formula; space group; method; result
Ba4V3CrF16; P-1, #2; ML-r2SCAN and HSE06; static k value 9.5
TiMn2Ga4; I4/mmm, #139; ML-r²SCAN; modulus of elasticity in shear 65 GPa